About these data: all values are estimated by a machine-learned model of the named method and are neither calculated nor measured. Some random noise has been added.

For a system consisting of Li at a site normally held by Ga directly beside Zr substituting for Ga in zinc-blende GaP, the surrogate HSE06 pair stabilization energy (energy saved by combining two neutral defects into a neutral complex) is about 2.2 eV.
Method: surrogate r2SCAN; property: segregation energy (negative when the best interface site is more stable than a site inside the semiconductor); structure: the Pt interstitial at the Si(111) face beneath a layer of Ta5Si3 (remark: an idealized interface); value: -2.2 eV.
The surrogate HSE06 functional places the defect-pair binding energy for F on the O sublattice and an extra F atom between lattice sites side by side in wurtzite BeO (remark: all defects neutral) at 6.8 eV.
The value we adopt for the surrogate r2SCAN solute segregation energy (energy with the dopant at its preferred interface site less that with it in the semiconductor) of Ni3Ge on Si(111) with one O atom in an interstitial position at the interface (remark: an idealized interface) is 0.27 eV.
For the segregation energy (negative when the best interface site is more stable than a site inside the semiconductor) for the S_i defect in the interfacial region of Ba (bcc)/SiGe(110) (remark: an idealized interface), the surrogate r2SCAN value is about -3.85 eV.
According to surrogate r2SCAN, the interface segregation energy (lowest-energy interface site minus semiconductor bulk site) for amorphous ScTaO4 on SiGe(001) with one Ag atom in an interstitial position at the interface (remark: an idealized interface; a learned potential made the glass) equals -2.2 eV.
Density functional theory with surrogate r2SCAN+rVV10 puts the relaxed film-substrate work of separation for Os(0001) bonded to Pd2Si(11-21) (Fe2P structure) with Ti impurities at 5.6e14 cm⁻² in between (remark: this method has passed no lab check, and failed one on pairs that react) at about 4.1 J/m².
Surrogate r2SCAN predicts the work of separation for an interface holding O at 0.58 monolayer coverage between Pt(111) and rutile-type IrO2(110) (remark: not checked against measurements) to be about 1.4 J/m2.
This section concerns the Au_i defect at the Si(111) face beneath a layer of NbPt2 (remark: an idealized interface), whose dopant segregation energy (positive if the dopant prefers the semiconductor interior to every interface site) in surrogate r2SCAN is -2.1 eV.
Checked the surrogate HSE06 stepwise interstitial binding energy for silicon containing an extra Hf atom between lattice sites attached to a complex of one vacancy and three Mg on adjoining lattice sites (remark: all defects neutral) and got 2.3 eV.
Turning to a defect pair in rutile TiO2 with the Zn_Ti substitutional defect next to an extra N atom between lattice sites (remark: all defects neutral), the surrogate HSE06 defect-defect binding energy amounts to 2.30 eV.
For the binding energy of the added interstitial for Ru at an interstitial site bound to a vacant site bordered by one Bi in substitutional positions in germanium (remark: all defects neutral), the surrogate HSE06 value is 3.0 eV.
Property: interfacial work of separation (both surfaces relaxed, impurity retained by the one that binds it more strongly); system: an interface holding 7.3 atoms/nm² of N between Cu(111) and shcherbinaite-type V2O5(001) (remark: this method failed a lab check: a work of adhesion's change between two substrates); surrogate r2SCAN+rVV10 value: about 0.4 J/m2.
We report the surrogate HSE06 binding energy (drop in energy from two distant neutral defects to one neutral pair) for a single Mo adatom with a single C atom replacing S as its nearest neighbour in monolayer MoS2 as 2.64 eV.
Using surrogate r2SCAN+rVV10, we find that the work of adhesion (energy per area to part the interface into relaxed surfaces, leaving the impurity where the energy is lower) for the interface between AgMg(110) and Mg-ended MgB2(0001) (aluminium diboride structure) containing 1.00 ML of O (remark: this method has passed no lab check, and failed one on pairs that react) is 3.5 J/m2.
For reference, the surrogate r2SCAN relaxed separation work (lower of the values for leaving the impurity on the film or on the substrate) for a layer of NiAl(110) on a substrate of rock salt-type NbN(001) with S at 0.50 monolayer coverage sandwiched between them (remark: not checked against measurements) is 1.02 J/m².
Within the surrogate HSE06 approximation, the pair binding energy for As substituting for Ge and interstitial Cu side by side in SiGe (F-43m) (remark: all defects neutral) takes the value about 0.1 eV.
The surrogate HSE06 number for the full dissociation energy (cost of separating the cluster into a vacancy and individual dopants, all neutral) of a cluster of three C substituted next to a vacancy in germanium is about 0.7 eV.
